Surrogate-model predictions for known or invented materials (not simulated directly):

We ran ML-r2SCAN meta-GGA on the (0001) surface of zirconium nitride Zr7N8 (space group R-3m, rhombohedral) and found that its workfunction is 5.73 eV.

When the lithium silver technetium chloride LiAgTcCl6 (space group Pm, monoclinic) is calculated with ML-r2SCAN meta-GGA, the B_0 is 19.4 GPa.

When Zn vacancy (V_Zn) diffusion in ZnSe (zinc(II) selenide) (space group F-43m, cubic) (ion charge: 2, path: the easiest) is calculated with ML-HSE06 on a learned potential's paths, the activation energy for migration is 1.22 eV.

When intermetallic VFeAl (space group I4mm, tetragonal) is calculated with ML-r2SCAN meta-GGA, the bare plasma frequency ω_pl is 3.20 eV.

We ran ML-r2SCAN meta-GGA on Zr3TiN2O2 (space group P-3m1, trigonal) and found that its estimated bandgap energy is 0.00 eV.

When PdTeO4 (space group Pbcn, orthorhombic) is calculated with ML-r2SCAN meta-GGA, the ε_inf is 7.88.

When the (211) surface of intermetallic TiCo2Fe (space group Fm-3m, cubic) is calculated with ML-r2SCAN meta-GGA, the workfunction is 4.01 eV.

We ran ML-r2SCAN+D3 on a-Si42S58 (remark: a learned potential made the glass) and found that its estimated E_gap (excl. tail states) is 2.65 eV.

When MnV4Cu3Se12F4 (space group Amm2, orthorhombic) is calculated with ML-r2SCAN meta-GGA, the formation enthalpy is -1.08 eV atom⁻¹.

When IrSi on InAs(001) is calculated with ML-r2SCAN meta-GGA, the interface energy per unit area is 1.32 J m⁻².

When the gallium indium phosphide Ga7InP8 (space group F-43m, cubic) is calculated with ML-r2SCAN+rVV10, the modulus of rigidity is 54 GPa.

We ran ML-r2SCAN+rVV10 on Al(111) on LaScO3(100) (remark: this method failed a lab check) and found that its work of separation W_sep is 1.28 J m⁻².

When a-In26Ge51S23 is calculated with ML-r2SCAN with HSE06's shift (remark: a learned potential made the glass; this method failed a lab check), the estimated optical band gap (Tauc) is 0.38 eV.

When the scandium gallium nitride Sc3GaN4 (space group R-3m, rhombohedral) is calculated with ML-r2SCAN meta-GGA, the estimated bandgap energy is 0.91 eV.

When the (010) surface of ZnAs4Te3 (space group Pmn21, orthorhombic) is calculated with ML-r2SCAN meta-GGA, the ionisation energy is 4.76 eV.

When the lutetium bismuth tantalum oxide LuBi3Ta12O36 (space group Cm, monoclinic) is calculated with ML-HSE06 hybrid DFT, the estimated bandgap energy is 4.52 eV.

When the strontium iron scandium oxide SrFeSc2O5 (space group P-6m2, hexagonal) is calculated with ML-r2SCANh, the estimated bandgap energy is 1.91 eV.

When I-42d CuInS2(110) on P63/mmc MoTe2(0001), fit 2 is calculated with ML-r2SCAN+rVV10 with HSE06 band edges, the valence band offset ΔE_v (positive if lower in the substrate) is -0.35 eV.

When ZrOs2/AlGaSb2(001) is calculated with ML-r2SCAN meta-GGA, the interface energy per unit area is 0.73 J m⁻².

We ran ML-r2SCAN meta-GGA on Al21V3Si7Ru33 (space group C2/m, monoclinic) and found that its B_0 is 243 GPa.

We ran ML-r2SCAN with HSE06 band edges on S incorporated on the F sublattice in Ca2NF (calcium nitride fluoride) (space group Fd-3m, cubic) (remark: further charges may be stable) and found that its transition level ε(0/-) measured from the VBM is 0.71 eV.

When a-Mg17Ga53Se30 is calculated with ML-r2SCAN+rVV10 (remark: a learned potential made the glass), the formation energy per atom (E_form) is -0.44 eV atom⁻¹.

When a Ru3In gate electrode on Al2O3, with 7 interfacial O atoms per nm² is calculated with ML-r2SCAN meta-GGA (remark: a learned potential made the glass; this method failed a lab check), the WF_eff is 5.46 eV.

We ran ML-r2SCAN+rVV10 with HSE06 band edges on a Zn self-interstitial in zinc cadmium sulfide Zn3CdS4 (space group I-42m, tetragonal) (remark: further charges may be stable) and found that its transition level ε(+/0) measured from the VBM is 2.46 eV.